Estimated by a model fitted to DFT

An In substitutional on Si next to a Be interstitial defect in 4H-silicon carbide was studied in ML-HSE06, where its pairing energy (p-type limit, EF = Ev, positive means attraction) equals 1.18 eV. Within ML-estimated HSE06, W on Hf's site next to interstitial Fe in monoclinic HfO2 in P21/c (remark: shallow levels aren't counted) is found to have an ε(2+/3+) − Ev of 2.39 eV. Within ML-predicted HSE06, a Fe substitutional on Ga next to a Si substitutional on Ga in β-gallia in C2/m (remark: shallow levels aren't counted) is found to have an ε(0/+) − Ev of 3.34 eV. Within ML-estimated HSE06, a Be substitutional on Al next to a Be substitutional on Al in α-aluminium oxide (remark: shallow levels aren't counted) is found to have an ε(+/2+) − Ev of 0.52 eV. Within estimated HSE06, Nb on Ga's site next to interstitial Cl in wurtzite GaN in P63mc (remark: shallow levels aren't counted) is found to have an ε(0/+) − Ev of 2.47 eV. A W substitutional on Zr next to a Li interstitial defect in monoclinic zirconium oxide was studied in surrogate HSE06 (remark: shallow levels aren't counted), where its ε(0/+) − Ev equals 4.5 eV. Within ML-HSE06, N on a lattice site next to a Mn interstitial defect in Si (silicon) is found to have a pairing energy (N_Si^× + Mn_i^• ⇌ (N_Si-Mn_i)^•, positive means attraction) of 1.86 eV.